Approximate values from a learned model for known or invented materials (not simulated directly).

formula & symmetry & theory & ε_2^inter(5 eV) \\
\hline
intermetallic LaRhGa2 & Cmcm & ML-r²SCAN & 8.15 \\
AuZr4C3 & P63/mmc & ML-r²SCAN & 9.1 \\
intermetallic SrSc2Mn9 & P4/mmm & ML-r²SCAN & 7.09 \\
intermetallic Ca3YGa6Au4 & P1 & ML-r²SCAN & 5.59 \\
intermetallic CuTa2Al20 & Fd-3m & ML-r²SCAN & 7.40 \\
Al18Ga26Ag3MoAu & P4/mmm & ML-r²SCAN & 3.02 \\
ScPd6Ni5 & Cmmm & ML-r²SCAN & 6.21 \\
Pt3RhRuTi3V & C2/m & ML-r²SCAN & 10.9 \\
intermetallic Y2NbIn & P4/mmm & ML-r²SCAN & 6.97 \\
strontium copper germanide (Sr2CuGe3) & Pmm2 & ML-r²SCAN & 6.82 \\
intermetallic Ti6Co7Al16 & Imm2 & ML-r²SCAN & 10.1 \\
Y2NiPt3Mg2 & P3m1 & ML-r²SCAN & 5.94 \\
copper palladium selenide (CuPdSe2) & Pmna & ML-r²SCAN & 5.98 \\
Cr2Pd3Pt & Cmmm & ML-r²SCAN & 6.34 \\
SrCrZn3 & Cmcm & ML-r²SCAN & 4.45 \\
La15YAlPd10 & I41/amd & ML-r²SCAN & 6.72 \\
intermetallic HfTi2Al2Pd4 & P-42m & ML-r²SCAN & 10.4 \\
intermetallic MoOs2Pt & I4/mmm & ML-r²SCAN & 10.4 \\
scandium zirconium antimonide (Sc2ZrSb) & P63/mmc & ML-r²SCAN & 8.6 \\
intermetallic ZrCo4Ag & F-43m & ML-r²SCAN & 8.37 \\
intermetallic SrPd4Zn4 & I4/m & ML-r²SCAN & 4.04 \\
intermetallic Y3Co2Al7 & R-3m & ML-r²SCAN & 9.4 \\
intermetallic NdRhAu3 & I4mm & ML-r²SCAN & 7.11 \\
intermetallic TaAgAu & P4/nmm & ML-r²SCAN & 7.56 \\